Estimates for ideal, clean interfaces

When the trigonal BaMg2P2(10-11)/tetragonal barium hydride chloride (101) interface is calculated with surrogate r²SCAN+rVV10, the work of separation is 0.65 J m-2.